Compound, Symmetry, Case, Method, Remark, Result
ZnNi5Co6, "P4/mmm, no. 123", -, ML-r2SCAN meta-GGA, -, resistivity ρ at 300 K 3.70 uOhm cm
InF3, R-3c, Mn on In's site, ML-r2SCAN with HSE06 band edges, further charges may be stable, (+/0) charge transition level above the VBM 3.01 eV
Hf2LaAs3(01-12) slab, "P-3m1, no. 164", -, ML-r2SCAN meta-GGA, -, vacuum work function 3.34 eV
AlN (0001) with an AuCu overlayer, -, -, ML-r2SCAN with HSE06 band edges, this method failed a lab check, Schottky barrier height for electrons 2.39 eV
interface between Al3Sc (111) and In2O3 (110) (bixbyite type), -, -, ML-r2SCAN+rVV10 with HSE06 band edges, -, Schottky barrier height for electrons -0.51 eV
Sc2Ra3TeO9, "P6_3mc, no. 186", -, ML-HSE06 hybrid DFT, -, clamped-ion dielectric permittivity ε(∞) 3.87
Ho8Dy4Te3S6, "Pmm2, no. 25", "neutral Ho vacancy, Ho-rich", ML-r2SCAN meta-GGA, -, formation energy 1.00 eV
4H-SiC (0001) with a Ta2B overlayer, -, -, ML-r2SCAN with HSE06 band edges, this method failed a lab check, Schottky barrier height for electrons 1.05 eV
KNb0.75Sb0.25O3/KTaO3 on Y0.5Bi0.5Al0.5Lu0.5O3(001), -, -, an ML model of a dielectric-dependent hybrid with spin–orbit coupling, this method failed a lab check, conduction band step from KNb0.75Sb0.25O3 to KTaO3 0.59 eV
"SiAlON glass (24.3 at.% Si, 15.5 at.% Al, 36.7 at.% O and 23.5 at.% N)", -, -, ML-r2SCAN meta-GGA, a learned potential made the glass, formation energy E_f -2.18 eV per atom
AlInMgS4(11-20) slab, "R3m, no. 160", from the bulk band edges, ML-r2SCAN meta-GGA, -, E_vac − E_VBM 6.14 eV
GaAu3BaS4, "Pna2_1, no. 33", -, ML-r2SCAN+D4, -, ΔE_f -0.84 eV per atom
InAlO2, R-3m, O vacancy, ML-r2SCAN with HSE06 band edges, further charges may be stable, (+/0) charge transition level above the VBM 0.50 eV
Fe5SiB2(100) slab, "I4/mcm, no. 140", -, "ML-BEEF-vdW, on RPBE's structures", -, "ΔE_ads of H* (DFT, BEEF-vdW) -0.49 eV"
"SiCaON glass (31.9 at.% Si, 5.2 at.% Ca, 51 at.% O and 12 at.% N)", -, -, ML-r2SCAN+rVV10, a learned potential made the glass, ΔE_f -2.61 eV per atom
NdOCl (001)/LaAsTe (001) heterojunction, -, -, ML-r2SCAN+rVV10 with HSE06 band edges, 4f levels left out, valence band step from LaAsTe to NdOCl -3.89 eV
RbC4N5, "P2_1/c, no. 14", Te dopant on a N site, ML-r2SCAN with HSE06 band edges, further charges may be stable, (+/0) charge transition level above the VBM 2.73 eV
WRh3 on O-terminated diamond(111), -, -, ML-r2SCAN with HSE06 band edges, this method failed a lab check, Schottky barrier height for electrons 3.69 eV
AuAl4NbSr2O12, "C2/m, no. 12", -, ML-r2SCAN meta-GGA, -, CBM effective mass 6.9 m0
La3Au deposited on amorphous ZrO2, -, -, ML-r2SCAN meta-GGA, a learned potential made the glass, unrelaxed work of separation 3.77 J m-2
Zn (10-10)/TiS3 monolayer junction, -, -, ML-r2SCAN+rVV10 with HSE06 band edges, this method failed a lab check, Schottky barrier height for electrons 0.21 eV
Ag3NiCrY12C7, "P4/mmm, no. 123", -, ML-r2SCAN meta-GGA, -, predicted band gap 0.00 eV
Si-Mg-O glass (cation ratio Si:Mg = 78:22), -, -, ML-r2SCAN with HSE06's shift, a learned potential made the glass; this method failed a lab check, predicted Tauc band gap 6.58 eV
Hf3Y deposited on amorphous HfO2, -, -, ML-r2SCAN meta-GGA, a learned potential made the glass, unrelaxed work of separation 3.64 J m-2